crystal  space group  method  estimated smallest direct gap including spin–orbit coupling (SOC) [eV]
PI  C2/m  ML-r2SCAN+rVV10  0.95
V₂KSbO₈  Pnma  ML-DFT-HSE06  4.56
Cs3PbHg2F9  P-1  ML-DFT-r2SCAN  2.91
Ta₄Hf₄Ba₃O₂₁  C2/c  ML-DFT-HSE06  4.93
Ta₃AlSi₃WN₁₂  Pmn2₁  ML-DFT-r2SCAN  1.56
C8H16Cl2S2Pt  C2/c  ML-DFT-HSE06  3.87
caesium tetrafluoroborate  Pnma  ML-GW (G0W0 from r2SCAN)  9.07
RbMgTlTe  F-43m  ML-r2SCAN+rVV10  1.11
AcLaK₂S₄  P2/m  ML-r2SCAN+rVV10  2.89
LaTa3O9  P21/m  ML-DFT-HSE06  4.68
SnCuScSe₂S  Cmcm  ML-DFT-HSE06  1.88
Cd₂Cs₂S₃  C2/m  ML-r2SCAN+rVV10  1.85
Sb₂H₂Cl₂N₂PbS₂  P2₁2₁2₁  ML-DFT-HSE06  2.75
YHTe2O8  C2/m  ML-DFT-HSE06  3.72
B2O3  P31c  ML-GW (G0W0 from r2SCAN)  9.07
PaLiSb₂S₆  R3  ML-r2SCAN+rVV10  1.40
BiLa₂Rb₃Se₆  C2/m  ML-DFT-HSE06  2.84
Cs₂SiAsH₂  P1̄  ML-r2SCAN+rVV10  1.92
Pb₃Na₄Rb₈C₁₂S₁₈  P2₁/c  ML-r2SCAN+rVV10  2.47
scandium molybdate  R3̄c  ML-DFT-r2SCAN  4.08
CoSeF₆  Fdd2  ML-DFT-HSE06  5.26
PdTeO₃  P2₁/m  ML-DFT-HSE06  2.38
In2Cr3O12  P21/m  ML-DFT-r2SCAN  2.56
Ta2Pd2AlSb  I-42d  ML-DFT-r2SCAN  0.60
ordered Rb₀.₃₇₅K₀.₅Na₀.₁₂₅Br  R3̄m  ML-DFT-HSE06  5.35
SnKCsCl₆  P1̄  ML-DFT-HSE06  4.42
Bi₂SrTe₄  R3̄m  ML-r2SCAN+rVV10  0.12
Tl₂I₃O₉  P1̄  ML-DFT-HSE06  3.26
CdAg₂SiTe₂Se₂  C2  ML-DFT-HSE06  1.21
HfCaSi₂O₇  P2₁/c  ML-DFT-r2SCAN  5.91
C₈H₁₅N₃S  P1̄  ML-DFT-r2SCAN  3.39
SnK₂Br₅F  I4mm  ML-DFT-HSE06  2.67